Q: What does ML-r2SCAN+rVV10 give for TiTl8Te4O2 (space group Amm2, #38)?
A: The vibrational free energy at 50 K is 17.4 meV atom⁻¹.